Surrogate-model predictions

LiPd(10-10) (P-6m2)/TiN(100) (Fm-3m) stack by estimated r2SCAN+rVV10 → work of separation W_sep 1.97 J/m²
P-6m2 WC(11-20) on Ima2 Ca2Al2O5(010) by estimated r2SCAN+rVV10 (remark: this method failed a lab check: work of separation) → work of separation W_sep 2.3 J/m²
Nb(110) on YSi(010) (CrB structure) by estimated r2SCAN+rVV10 (remark: this method has passed no lab check, and failed one on pairs that react) → work of separation W_sep 2.35 J/m²
MgGeN2(010) (Pna21)/SrCO3(100) (Pnma) stack by estimated r2SCAN+rVV10 → work of separation W_sep 0.84 J/m²
SrSn(010) (Cmcm)/Ta2C(10-10) (P-3m1) stack by estimated r2SCAN+rVV10 → work of separation W_sep 2.23 J/m²
Y2O3(110) (Ia-3)/Dy2O3(110) (Ia-3) stack by estimated r2SCAN+rVV10 → work of separation W_sep 2.93 J/m²
Ag(111) (Fm-3m)/Ta2Ni(211) (I4/mcm) stack by estimated r2SCAN+rVV10 → work of separation W_sep 3.1 J/m²
MoO2(100) (P42/mnm)/Co2MnGa(100) (Fm-3m) stack by estimated r2SCAN+rVV10 → work of separation W_sep 2.6 J/m²